Calculated results with some random noise added

When the C interstitial and a single H interstitial side by side in silicon is calculated with approximate HSE06, the +1/0 ionization level above the VBM is 0.42 eV.